formula	symmetry	method	estimated smallest direct gap [eV]
Sr21Cd7SiO30	R-3c	ML-HSE06 hybrid DFT	3.08
CsAcBaO4	P21/m	ML-HSE06 hybrid DFT	4.06
RbTiSnCl6	C2	ML-HSE06 hybrid DFT	2.62
Sr5Se4O	C2/m	ML-r2SCAN+rVV10	2.86